These calculated values have been blurred a little, so none is exact

At the approximate r2SCAN level, the +2 state of Zr_i in wurtzite AlN shows a migration energy (within the (0 0 1) plane) of 2.16 eV.
At the approximate HSE06 level, the N_O-Ti_Hf complex in hafnon, HfSiO4 shows an energy released by the reaction N_O(+2) + Ti_Hf(0) → N_O–Ti_Hf(+2) of 0.92 eV.
According to approximate HSE06, a Si_Zr substitution paired with an O atom at an interstitial site in monoclinic ZrO2 (P21/c) has a ε(+1/0) referenced to the valence band edge of 1.83 eV.
At the approximate HSE06 level, Mg on Hf's site next to Y on Hf's site in HfZrO4 (Pc) (an ordered alloy) (remark: Mg_Hf–Y_Hf(-3) can rearrange into a lower defect; Mg_Hf–Y_Hf can rearrange into a lower defect) shows an energy lowering upon pairing, Mg_Hf(-2) + Y_Hf(-1) → Mg_Hf–Y_Hf(-3) of 0 eV.
At the approximate HSE06 level, substitutional Al on the Ga site and the In monovacancy on neighbouring sites in InGaZnO4 (P2/m) (an ordered alloy) (remark: Al_Ga–v_In can rearrange into a lower defect) shows a binding energy with the Fermi level at the conduction band's bottom of 0.13 eV.
According to approximate HSE06, the C_O substitutional defect paired with an empty O lattice site at nearest-neighbour distance in β-Ga2O3 (remark: C_O–v_O(+6) may not be converged; the host may rearrange around C_O–v_O(+4); the host may rearrange around C_O–v_O(+6)) has a ε(+6/+4) − E_V of 1.97 eV.
According to approximate HSE06, beryllium substituting for gallium paired with a magnesium atom occupying a gallium site in wurtzite GaN has an energy lowering upon pairing, Be_Ga(0) + Mg_Ga(-1) → Be_Ga–Mg_Ga(-1) of 0.22 eV.
At the approximate HSE06 level, an oxygen vacancy beside strontium in place of one lanthanum atom in rhombohedral perovskite LaAlO3 shows a fixed-charge binding energy (q = +1) of 0.25 eV.
At the approximate HSE06 level, a C atom at an interstitial site beside a B atom occupying a Si site in Si-I shows a binding energy (positive if they attract) (between neutral defects) of 2.17 eV.
At the approximate HSE06 level, a complex of nitrogen replacing an oxygen atom and tin at a hafnium site in monoclinic HfO2 (P21/c) (remark: some electrons of N_O–Sn_Hf(-3) may be the host's own) shows an energy of the -1/-3 transition below the conduction band bottom of 0.82 eV.
At the approximate HSE06 level, O substituting for N immediately neighbouring the S_N substitutional defect in cubic BN shows a neutral-state association energy of 1.84 eV.
According to approximate r2SCAN, Ni on interstitial sites in the +2 charge state in MgO (Fm-3m) (rock-salt, unpaired electrons: 2) has a migration barrier (in all three dimensions) of 0.49 eV.
According to approximate HSE06, the P_Si-Zr_Si complex in α-quartz SiO2 (remark: the host may rearrange around P_Si–Zr_Si(-1)) has a stabilization energy of the pair in P_Si(-1) + Zr_Si(0) → P_Si–Zr_Si(-1) of 1.1 eV.
According to approximate HSE06, Al on the Y site paired with Si at an Y site in bixbyite Y2O3 has a position of the +2/+1 level above the VBM of 0.63 eV.
At the approximate HSE06 level, Nb occupying one Ti site immediately neighbouring a single Ti vacancy in tetragonal SrTiO3 (I4/mcm) (remark: sensitive to the host's soft mode; the perfect host can distort, which the reference lacks; Nb_Ti–v_Ti can rearrange into a lower defect; v_Ti can rearrange into a lower defect) shows an energy lowering upon pairing, Nb_Ti(+1) + v_Ti(-4) → Nb_Ti–v_Ti(-3) of -0.44 eV.
According to approximate HSE06, a H_i interstitial beside an extra, interstitial F atom in CaF2 (Fm-3m) has a complex binding energy for total charge +1 of 0.03 eV.
At the approximate r2SCAN level, Cu_int(+1) in Sc2O3 (bixbyite) shows a migration barrier (in all three dimensions) of 0.55 eV.
At the approximate r2SCAN level, interstitial Be in the +2 charge state in Si2N2O (orthorhombic) shows a hopping barrier for long-range diffusion (along [0 0 1]) of 1.01 eV.
According to approximate HSE06, one H atom in an interstitial position as a nearest neighbour of Zn occupying one Cu site in Cu2O (Pn-3m) has a ε(+1/0) − E_V of 0.69 eV.
According to approximate HSE06, Ge on La's site next to Ge on La's site in hexagonal La2O3 has a ε(0/-2) above the valence band maximum of 3.29 eV.
According to approximate HSE06, Si substituting for Al as a nearest neighbour of the V_O defect in θ-Al2O3 (C2/m) has a pair binding energy at total charge +1 of 0.36 eV.
At the approximate HSE06 level, a single Te atom replacing As in the first coordination shell of C on the As sublattice in zinc-blende AlAs (F-43m) shows a binding energy (positive if they attract) (between neutral defects) of 1.98 eV.
At the approximate HSE06 level, a complex of Zn replacing a Ga atom and a H atom at an interstitial site in zinc-blende GaSb shows a neutral binding energy of 1.66 eV.
According to approximate HSE06, Mn migration by the interstitial mechanism in In2O3 (Ia-3) (bixbyite, charge +3, unpaired electrons: 4) (remark: r2SCAN's barrier changed by +0.40 eV from the smaller supercell to the larger, so it may not be converged in the cell's size) has a migration barrier (in all three dimensions) of 0.78 eV.
According to approximate HSE06, a complex of Al substituting for Si and N substituting for O in ZrSiO4 (I41/amd) (remark: Al_Si–N_O(+4) has rearranged away from the named sites) has a +4/+3 thermodynamic level below the CBM of 5.18 eV.
According to approximate HSE06, P substituting for Ge and substitutional N on the O site side by side in hexagonal GeO2 has a binding energy (positive if they attract) (N_O(-1) + P_Ge(+1) → N_O–P_Ge(0)) of 1.72 eV.
At the approximate HSE06 level, the Sc_Si substitutional defect and one B atom in place of a host Si atom side by side in 4H-SiC shows a pair binding energy for a Fermi level at the conduction band's bottom of -0.28 eV.
At the approximate r2SCAN level, vacancy-assisted Co on Ta sites (with V_Ta) in TaN (P-6m2) (WC-type) shows a long-range migration barrier (within the (0 0 1) plane) of 1.99 eV.
At the approximate HSE06 level, Cu on Ga's site next to a vacancy of As in zinc-blende GaAs (remark: the host may rearrange around Cu_Ga–v_As(-3)) shows a -1/-3 thermodynamic level (from VBM) of 1.41 eV.